Output of a DFT surrogate for possibly hypothetical materials.

With ML-r2SCAN meta-GGA, we obtain for the Zn_In + In_Zn antisite pair in InNSZn (#18) (charge: 0) a formation energy of a close antisite pair of 0.7 eV.
With ML-r2SCAN meta-GGA, we obtain for F and O on each other's sites in Ba5(PO4)3F (P63/m) (charge: 0) a formation energy of a close antisite pair of 2.9 eV.